# Values estimated by a neural network for real and hypothetical materials (not first-principles results)

[ML-r2SCAN] Mg2MoO5 (C2/m): incompressibility = 64 GPa
[ML-PBEsol] Ga5Si (Cmce): incompressibility = 63 GPa
[ML-r2SCAN] Sr2Cu2SnGe (P-4m2): incompressibility = 51 GPa
[ML-r2SCAN] Y3Ti2PtMg3 (I4/mmm): incompressibility = 60 GPa